Rough figures, taken from calculations and perturbed at random

## SiC (F-43m), Br migration by the interstitial mechanism, 3C, charge +1
approximate r2SCAN results
remark: r2SCAN's barrier changed by -0.31 eV from the smaller supercell to the larger, so it may not be converged in the cell's size; In r2SCAN a form with the displaced host atom further from the guest, or the host further rearranged, lies up to 0.4 eV below the lowest compact form
activation energy for migration (in all three dimensions): 1.53 eV

## Al2O3 (R-3c), In migration by the interstitial mechanism, corundum, charge +1
approximate HSE06 results
hopping barrier for long-range diffusion (along [0 0 1]): 1.81 eV

## monoclinic ZrO2 (P21/c), titanium replacing a zirconium atom next to a missing zirconium atom
approximate HSE06 results
remark: some electrons of Ti_Zr–v_Zr(-5) may be the host's own; Ti_Zr–v_Zr(-5) may not be converged; Ti_Zr–v_Zr can rearrange into a lower defect; v_Zr can rearrange into a lower defect
binding energy associated with Ti_Zr(-1) + v_Zr(-4) → Ti_Zr–v_Zr(-5): -0.66 eV

## wurtzite GaN (P63mc), Fe_Ga-H_i complex
approximate HSE06 results
binding energy (positive if they attract) (between neutral defects): 2.28 eV

## o-HfO2 (Pca21), Mg on Hf's site next to interstitial H
approximate HSE06 results
binding energy with the Fermi level at mid-gap: 0.88 eV

## Hf0.5Zr0.5O2 in hafnia's polar orthorhombic form, with Hf and Zr in alternate (001) planes, N at an O site paired with W on the Hf site
approximate HSE06 results
remark: a level of N_O–W_Hf may be missing
binding energy (positive if they attract) (between neutral defects): 2.34 eV

## beta-Si3N4, complex of an extra O atom between lattice sites and Mg occupying one Si site at nearest-neighbour separation
approximate HSE06 results
remark: Mg_Si–O_i(+1) can rearrange into a lower defect; Mg_Si–O_i(0) can rearrange into a lower defect; Mg_Si–O_i can rearrange into a lower defect
transition level above valence band (+1/0): 0.34 eV